Cs3K2Cl5O10 in Pccn by ML-r2SCAN (remark: without LO-TO splitting) -> highest optical phonon frequency at Γ 941 cm⁻¹
Cs2Pd3Se4 in Pmma by ML-r2SCAN+rVV10 (remark: without LO-TO splitting) -> highest optical phonon frequency at Γ 250 cm⁻¹
Cs2Fe3AgF12 in P-1 by ML-r2SCAN+U (remark: without LO-TO splitting) -> highest optical phonon frequency at Γ 582 cm⁻¹
NaAs4O6I in P6/mmm by ML-r2SCAN+rVV10 (remark: without LO-TO splitting) -> highest optical phonon frequency at Γ 790 cm⁻¹
Mg2SiS4 in Pnma by ML-r2SCAN (remark: without LO-TO splitting) -> highest optical phonon frequency at Γ 566 cm⁻¹
TbTeBr in P-1 by ML-r2SCAN+rVV10 (remark: without LO-TO splitting) -> highest optical phonon frequency at Γ 172 cm⁻¹
TlCaIO6 in P-31c by ML-r2SCAN (remark: without LO-TO splitting) -> highest optical phonon frequency at Γ 703 cm⁻¹
ScTi3As2 in I4mm by ML-r2SCAN (remark: without LO-TO splitting) -> highest optical phonon frequency at Γ 327 cm⁻¹
Ba2GeSe4 in Ama2 by ML-r2SCAN+rVV10 (remark: without LO-TO splitting) -> highest optical phonon frequency at Γ 275 cm⁻¹
LiScGeS4 in P4122 by ML-r2SCAN+rVV10 (remark: without LO-TO splitting) -> highest optical phonon frequency at Γ 411 cm⁻¹
BaTb2NiTe5 in Immm by ML-r2SCAN+U (remark: without LO-TO splitting) -> highest optical phonon frequency at Γ 220 cm⁻¹
Ba2PbO4 in I4/mmm by ML-r2SCAN (remark: without LO-TO splitting) -> highest optical phonon frequency at Γ 541 cm⁻¹
ZrWHf2O6N2 in P-1 by ML-r2SCAN (remark: without LO-TO splitting) -> highest optical phonon frequency at Γ 865 cm⁻¹
Li2SO4 in Cmcm by ML-PBE0 (remark: without LO-TO splitting) -> highest optical phonon frequency at Γ 1204 cm⁻¹
Ca5Te4S in P3m1 by ML-r2SCAN+rVV10 (remark: without LO-TO splitting) -> highest optical phonon frequency at Γ 276 cm⁻¹
Sm3OPS2 in Pccn by ML-r2SCAN (remark: without LO-TO splitting) -> highest optical phonon frequency at Γ 503 cm⁻¹
Y6O5F8 in P21/c by ML-r2SCAN+U (remark: without LO-TO splitting) -> highest optical phonon frequency at Γ 631 cm⁻¹
CaTa2O4 in Pmm2 by ML-r2SCAN (remark: without LO-TO splitting) -> highest optical phonon frequency at Γ 692 cm⁻¹
BeAl3Sb3S in Pmn21 by ML-HSEsol (remark: without LO-TO splitting) -> highest optical phonon frequency at Γ 521 cm⁻¹
CsMn(SeO4)2 in C2/m by ML-r2SCAN (remark: without LO-TO splitting) -> highest optical phonon frequency at Γ 970 cm⁻¹
ZnSb2O6 in Imm2 by ML-r2SCAN (remark: without LO-TO splitting) -> highest optical phonon frequency at Γ 806 cm⁻¹
Ag2NiCr2Se6 in C2/m by ML-r2SCAN (remark: without LO-TO splitting) -> highest optical phonon frequency at Γ 285 cm⁻¹
NaLi2TaSe4 in P-42m by ML-r2SCAN+rVV10 (remark: without LO-TO splitting) -> highest optical phonon frequency at Γ 374 cm⁻¹
Y4ZrN5 in I4/m by ML-r2SCAN (remark: without LO-TO splitting) -> highest optical phonon frequency at Γ 529 cm⁻¹